Estimates, from a fitted model

For each compound: ML-estimated volume per atom [Å³]; ML-estimated thermal conductivity [W/(cm K)]; ML-estimated Young's modulus [GPa]
BaCr6FeB3O16 is 10.2 0.050 210
Cr2Cu3ZrO11 (P-1, no. 2) is 12.7 0.0232 90
Li14Te2N8O is 10.7 0.0323 110
TeNBr is 26 0.0210 25
FeAlBi2O6 (R-3, no. 148) is 12.6 0.0267 140
Li2Ti3Er2O10 is 11.0 0.0196 190
Li4I2O is 19.0 0.0119 44
Sc3Co2H5C5N2O12 is 12.3 0.0264 69
La2B3.75Co1.25H9C4O15 is 10.1 0.0228 65
Gd2Ru2S7 is 18.7 0.0279 120
InPtNdN is 18.3 0.104 120
Au4Sn6Li is 23 0.254 52
Ru3Ta5B is 14.9 0.129 320
K2Ta2CoH2O6 is 13.2 0.0170 100
BaAuPF10 is 15.6 0.0091 23
La2Cl5 is 27 0.0095 40
In8ZnO8 (Fm-3m, no. 225) is 16.0 0.0482 100
MgNa2Br4 is 28 0.0095 27
CeNi2Sb2 is 19.6 0.114 120
La2H8S3O16 is 10.9 0.0185 53
Ta4.78Nb0.22Cu3 is 15.7 0.227 210
Re2Co2La is 16.6 0.081 130
RbSCrH3O8 is 13.1 0.0147 23
BiMnLiO4 is 12.2 0.0160 100
PrSiS2N2O3 is 16.8 0.0253 63
MoH2O4 is 11.4 0.0244 42
KFeW2O8 is 16.2 0.0260 58
Fe3Si0.8Pt0.2Ge2 is 12.9 0.0396 190
K3P4.85As0.15O9 (P31m, no. 157) is 17.0 0.0183 29
MnIn2H16Mg4S4C4 is 13.0 0.0204 36
ZnP0.4V0.6H3CO4 is 9.7 0.0157 60
CsHSe is 30 0.0101 17